## tetragonal CeRhCu3 in I4mm
ML-r2SCAN results
elastic constant C12: 98 GPa

## orthorhombic Sc4PtNi5 in Amm2
ML-r2SCAN results
elastic constant C12: 115 GPa

## tetragonal TlAlSe2 in I4/mcm
ML-r2SCAN+rVV10 results
elastic constant C12: 21 GPa

## tetragonal La3NiAu3 in P4/mmm
ML-r2SCAN results
elastic constant C12: 62 GPa

## MnFe3Sn2(SbO4)6 in R3
ML-r2SCAN+U results
elastic constant C12: 130 GPa

## Y2NiSi3 in Fmmm
ML-r2SCAN results
elastic constant C12: 48 GPa

## monoclinic LaY3S6 in P21/m
ML-r2SCAN results
elastic constant C12: 45 GPa

## monoclinic Ho2GeO5 in C2/c
ML-r2SCAN results
elastic constant C12: 71 GPa

## monoclinic I2NaIr2Sn3 in Cm
ML-r2SCAN results
elastic constant C12: 28 GPa

## YPd2Zn3 in P6/mmm
ML-r2SCAN results
elastic constant C12: 88 GPa

## tetragonal MgRu2Si2 in P4/mbm
ML-r2SCAN results
elastic constant C12: 158 GPa

## orthorhombic Zr4PdO2 in Cmcm
ML-r2SCAN results
elastic constant C12: 136 GPa

## tetragonal TiNi2Al5 in I4/mmm
ML-r2SCAN results
elastic constant C12: 74 GPa

## monoclinic NiMoO4 (nickel molybdate) in P2/c
ML-r2SCAN+U results
elastic constant C12: 124 GPa

## tetragonal BaY2Se4 in I-42d
ML-r2SCAN+rVV10 results
elastic constant C12: 31 GPa

## La6ScO8 in Fm-3m
ML-r2SCAN results
elastic constant C12: 66 GPa